{"compound": "Sr3CrN4", "space_group": "Pbca", "method": "ML-r2SCAN + SOC", "valence spin splitting [meV]": 0.00}
{"compound": "hexagonal CsCoHg4O4", "space_group": "P63", "method": "ML-r2SCAN + SOC", "valence spin splitting [meV]": 7.77}
{"compound": "Sn3B2PbF14", "space_group": "P-31m", "method": "ML-r2SCAN + SOC", "valence spin splitting [meV]": 0.00}
{"compound": "tetragonal aluminum monoxycarbide", "space_group": "I-42d", "method": "ML-r2SCAN + SOC", "valence spin splitting [meV]": 0.02}